| Crystal | Functional | Remark | Mean coordination of the cations |
|---|---|---|---|
| amorphous B71Au15Ti9Al5 oxide | ML-r²SCAN+rVV10 | a learned potential made the glass | 3.7 |
| amorphous Si77Pb23 oxide | ML-r²SCAN+rVV10 | a learned potential made the glass | 4.2 |
| amorphous zirconium yttrium oxynitride (Y/(Zr+Y) = 0.12, N/(N+O) = 0.75) | ML-r²SCAN+rVV10 | a learned potential made the glass | 5.6 |
| amorphous Sn0.7In0.22Zn0.08O1.81 | ML-r²SCAN+rVV10 | a learned potential made the glass | 5.7 |
| amorphous Si0.78Y0.22O1.89 | ML-r²SCAN+rVV10 | a learned potential made the glass | 4.5 |
| amorphous Si0.6Nb0.34La0.06O2.14 | ML-r²SCAN+rVV10 | a learned potential made the glass | 4.6 |
| amorphous Zr62Ti38 oxynitride with 39% N | ML-r²SCAN+rVV10 | a learned potential made the glass | 5.8 |
| amorphous Hf0.45La0.34Ti0.21O1.83 | ML-r²SCAN+rVV10 | a learned potential made the glass | 6.5 |
| amorphous Mg81Zr19 oxide | ML-r²SCAN+rVV10 | a learned potential made the glass | 5.0 |
| amorphous Nb62Si20Ba18 oxide | ML-r²SCAN+rVV10 | a learned potential made the glass | 5.7 |
| amorphous silicon aluminum yttrium oxynitride (Al/(Si+Al+Y) = 0.36, Y/(Si+Al+Y) = 0.2, N/(N+O) = 0.15) | ML-r²SCAN+rVV10 | a learned potential made the glass | 4.6 |
| amorphous gallium strontium lanthanum oxynitride (Sr/(Ga+Sr+La) = 0.31, La/(Ga+Sr+La) = 0.2, N/(N+O) = 0.34) | ML-r²SCAN+rVV10 | a learned potential made the glass | 5.1 |
| amorphous Ti0.81Al0.19O1.91 | ML-r²SCAN+rVV10 | a learned potential made the glass | 5.5 |
| amorphous Hf0.72Pb0.28O1.72 | ML-r²SCAN+rVV10 | a learned potential made the glass | 5.9 |
| amorphous Zr0.74La0.19Ba0.07O1.835 | ML-r²SCAN+rVV10 | a learned potential made the glass | 6.6 |
| amorphous Al62In21Zn17 oxide | ML-r²SCAN+rVV10 | a learned potential made the glass | 4.7 |